Rough figures, taken from calculations and perturbed at random

[approximate HSE06] m-HfO2, complex of the Al-on-Hf substitution and Mg at a site normally held by Hf at nearest-neighbour separation (remark: the host may rearrange around Al_Hf–Mg_Hf(0); the host may rearrange around Al_Hf–Mg_Hf(-1)): depth of the 0/-1 level below the CBM = 4.45 eV